Estimated by a model fitted to DFT

Fd-3m LaMg2(100) on Fm-3m InTe(100) by estimated r2SCAN+rVV10 => work of separation (WoS) 2.06 J/m^2
rhombohedral Bi(0001) on top of tetragonal Sn(110) by estimated r2SCAN+rVV10 => work of separation (WoS) 0.59 J/m^2